* lutetium hafnium silicide (Lu2Hf3Si4) (Pnma): ML-r2SCAN bulk modulus 122 GPa
* SnO2-In2O3-ZnO glass (molar ratio 61.3:15.6:23.1): ML-r2SCAN+rVV10 (remark: a learned potential made the glass) elastic modulus 118 GPa
* Mn2CrVTe6 (R3): ML-r2SCAN rigidity modulus 25.3 GPa
* strontium orthostannate (Imma), migration of the Sn vacancy, ion charge: 3, path: the easiest: ML-HSE06 on a learned potential's paths migration barrier 1.62 eV
* La0.55Si0.45O1.43N0.2 glass: an ML model of a learned potential density ρ 4.91 g/cm3
* interface of In0.8125Al0.125Ga0.0625As with In0.25Al0.75As0.75P0.25, pseudomorphic on GaAs(001): ML-HSE06 with spin–orbit coupling (remark: this method failed a lab check) conduction-band offset (second layer minus the first layer) 0.60 eV
* Ba3La3Zn2 intermetallic (Cmcm): ML-r2SCAN estimated VBM–CBM gap 0.00 eV
* Ti2SnSe6 (P-31m): ML-r2SCAN+rVV10 plasma energy ħω_p 0.97 eV
* AgGaS2(103) covered by MgO(100), fit 2: ML-r2SCAN+rVV10 (remark: this method failed a lab check) work of separation W_sep 0.54 J m-2
* AgAlFeF6 (P-31c), at 300 K: ML-r2SCAN+U lattice thermal conductivity without isotope scattering 1.95 W/m·K
* potassium copper platinum sulfide (KCuPtS3) (Cmcm): ML-r2SCAN plasma energy ħω_p 1.21 eV
* LaMgGe (P4/nmm), (100) surface: ML-r2SCAN work function 3.17 eV
* Cs2Y2In intermetallic (Immm): ML-r2SCAN bulk modulus 13.9 GPa
* Ag6Mg3P4S16 (Pc), vanadium substituting for Ag, in the growth that favours it most: ML-r2SCAN+rVV10 with HSE06 band edges (remark: further charges may be stable) energy of defect formation with the Fermi level at the gap centre 2.16 eV
* amorphous Si89Mn11 oxide: an ML model of a learned potential density ρ 2.31 g/cm3
* glassy Cu65Zr22Ta13 (at.%): ML-r2SCAN (remark: a learned potential made the glass; the modulus is about 15% above a fully relaxed glass's) elastic modulus 97 GPa